## orthorhombic intermetallic Ta4Ir5Al (space group Pmmm)
ML-DFT-r2SCAN results
reflectance at 450 nm: 53.0 %